Estimates, from a fitted model

For each compound: ML-estimated high-frequency dielectric constant; ML-estimated Debye temperature [K]; ML-estimated formation enthalpy [eV/atom]
Ge2S4Sb2Se is 11.3 226 -0.33
Sb2Br3 (C2/m) is 7.0 138 -0.52
ZnNb2Pb3O9 is 5.9 309 -2.10
K0.6Na0.4CaP3O9 is 2.38 435 -2.73
B2Cs2Se5 is 4.07 125 -0.73
Bi6CeFeO12 is 6.2 261 -1.66
AlS2Tl is 6.0 200 -1.02
BaO7Zr3 is 4.32 506 -3.74
Lu2CuO4 is 5.8 356 -2.97
Al2BaGa2O7 is 2.83 420 -2.96
Sc(BO2)3 is 3.17 800 -3.03
Al2N4Sr3 is 4.86 441 -1.22
La2Se4Zn is 7.4 230 -1.87
BrTe is 9.1 136 -0.25
Rb0.7Cs0.3O1.87 is 2.54 157 -0.98
Bi0.2Gd0.8VO4 is 4.36 368 -2.91
Hf0.35Y0.65O1.9 is 3.95 475 -3.86
O6P2Sn is 3.05 343 -2.18
CSn is 8.9 465 0.49
AlS is 5.9 323 -1.22
PrCdO3 is 4.64 340 -2.53
AlKMo2O8 is 3.19 340 -2.36
V0.92Fe0.08H5 is 4.78 455 0.06
Ba2Zn2Ga12O22 is 3.23 409 -2.36